Predictions of a model fitted to DFT for known or invented materials (not first-principles results).

Al0.0625Ga0.9375P/In0.25Ga0.75As on Al0.5Ga0.5P(001) was studied in ML-HSE06 + spin-orbit coupling (remark: this method failed a lab check), where its electron barrier from the first layer into the second equals -0.3 eV. Within ML-HSE06 + spin-orbit coupling, In0.1875Al0.25Ga0.5625As/AlAs0.8125Sb0.1875 on InP(001) (remark: this method failed a lab check) is found to have an electron barrier from the first layer into the second of 0.3 eV.